Estimated by a model fitted to DFT

* monoclinic ZrO2 (space group P21/c), interstitial Cr next to interstitial Cu: ML-estimated HSE06 (remark: shallow levels aren't counted) (-1/-2) double acceptor level above the valence band 5.02 eV
* α-Al2O3 (space group R-3c), Be on Al's site next to P on O's site: ML-predicted HSE06 (remark: shallow levels aren't counted) (+6/+4) transition level above the valence band 0.16 eV
* hexagonal La2O3, Mn–Ca defect pair (Mn_i–Ca_La): ML-predicted HSE06 (remark: shallow levels aren't counted) (+2/+1) double donor level above the valence band 2.34 eV
* diamond cubic Si, Co–Ag defect pair (Co_i–Ag_Si): ML-HSE06 (remark: shallow levels aren't counted) (+1/0) donor level above the valence band 0.39 eV
* 4H-CSi (space group P63mc), P–Ga defect pair (P_Si–Ga_C): ML-estimated HSE06 (remark: shallow levels aren't counted) (+2/+1) double donor level above the valence band 0.09 eV
* alpha-quartz SiO2 (space group P3221), Sb on Si's site next to interstitial Na: ML-estimated HSE06 (remark: shallow levels aren't counted) (0/-2) transition level above the valence band 7.08 eV
* zinc-blende AsGa, Cu–Ca defect pair (Cu_Ga–Ca_Ga): surrogate HSE06 (remark: shallow levels aren't counted) (-2/-3) triple acceptor level above the valence band 0.9 eV
* tungstenite (S2W) (space group P63/mmc), Mn–N defect pair (Mn_i–N_S): ML-estimated HSE06 (remark: shallow levels aren't counted) (+1/0) donor level above the valence band 1.22 eV
* zinc-blende BN, O–Lu defect pair (O_N–Lu_B): ML-estimated HSE06 (remark: shallow levels aren't counted) (+1/0) donor level above the valence band 4.79 eV
* baddeleyite-type HfO2, Se–Nb defect pair (Se_O–Nb_Hf): surrogate HSE06 (remark: shallow levels aren't counted) (0/-1) acceptor level above the valence band 4.3 eV
* 2H-AlN, W–Al defect pair (W_Al–Al_N): ML-estimated HSE06 (remark: shallow levels aren't counted) (+5/+4) transition level above the valence band 1.05 eV
* β-N4Si3, P–B defect pair (P_N–B_Si): estimated HSE06 (remark: shallow levels aren't counted) (+3/+2) triple donor level above the valence band 0.13 eV
* tetragonal GeO2, Li–Al defect pair (Li_Ge–Al_Ge): estimated HSE06 (remark: shallow levels aren't counted) (-3/-4) transition level above the valence band 2.42 eV
* HfO4Zr (space group Pc), Y–Ti defect pair (Y_Hf–Ti_Zr), ordered alloy: surrogate HSE06 (remark: shallow levels aren't counted) (0/-1) acceptor level above the valence band 0.72 eV
* anatase (O2Ti), Ta–Mo defect pair (Ta_Ti–Mo_Ti): surrogate HSE06 (remark: shallow levels aren't counted) (+2/+1) double donor level above the valence band 3.26 eV
* beta-Ga2O3, Mo–Lu defect pair (Mo_Ga–Lu_Ga): surrogate HSE06 (remark: shallow levels aren't counted) (+3/+2) triple donor level above the valence band 1.34 eV